Surrogate-model predictions

Compound & Theory & Remark & Interfacial work of separation [J/m2] \\
\hline
Ge (110) (Fd$\bar{3}$m) with a TaIr$_3$ (100) (Pm$\bar{3}$m) overlayer & surrogate r2SCAN+rVV10 & this method failed a lab check: work of separation & 4.2 \\